Machine-learning estimates, not calculations

Compound & Symmetry & Case & Theory & Binding energy (positive if they attract) (Bi_Si(+1) + N_i(+1) → Bi_Si–N_i(+2)) [eV] \\
\hline
4H-SiC & P63mc & Bi at a Si site paired with a N atom at an interstitial site & ML-HSE06 & -0.58 \\